Q: What does ML-HSE06+SOC give for the interface of In₀.₁₈₇₅Ga₀.₈₁₂₅P with InAs₀.₂₅P₀.₇₅, pseudomorphic on GaAs(001) (remark: this method failed a lab check)?
A: The conduction band offset ΔEc (positive if lower in In₀.₁₈₇₅Ga₀.₈₁₂₅P) is -0.46 eV.